Estimates, from a fitted model

# ML-estimated melting point [K]; ML-estimated Debye θ [kelvins]; ML-estimated modulus of compression [GPa]
Eu₅Si₃: 1496, 216, 38.9
La₂₆Ru₈Si₉ (No. 127): 1226, 182, 51
La₅Ni₂ (No. 15): 885, 161, 33.0
VSiPd (Pnma): 1665, 430, 176
Cs₂LuCoO₄: 1471, 226, 53
Na₈CeO₆: 1287, 460, 58
GaBiCl₆: 492, 158, 13.7
Hg0.8Co0.2: 588, 125, 54
InAu: 763, 155, 80
Ag₀.₃₅Bi₀.₄₆₇₅In₀.₀₈₂₅I₂: 651, 108, 14.8
LiZr₂PdSn₂F₁₅: 845, 261, 38.2
Sc₂₆Ru₈Tl₉ (No. 127): 1399, 272, 92
La2Hg3Al6Se3O21: 1294, 339, 72
Cs₃EuF₆: 1166, 183, 27.2
manganese diphosphide: 1405, 709, 137
PrNiGe: 1497, 253, 99
AuSi₃: 1072, 332, 115
Ge₃N: 972, 346, 76
Ta₂S₅: 1428, 236, 41.2
HfAl₅: 1445, 452, 103
K₃Ba₃PrCl₆Br₆: 937, 179, 22.8
Pr₂₆Ru₈Mg₉: 942, 175, 49.7
Tl2Se3: 645, 125, 22.2
YbCo₄S₃: 1528, 350, 129
Cs3GdBr6: 1006, 119, 13.9
Cr₂Cu₃Br₁₂: 615, 150, 15.4
Pr₂As₄O₁₃: 1437, 446, 122
Cr₃.₄Ge₀.₆: 1700, 536, 146
In6Co4O13: 2019, 416, 174
selenium hexafluoride: 154, 152, 6.9
K₃YCl₆: 980, 207, 16.5
Rb₂SrSi₅O₁₂: 1479, 440, 58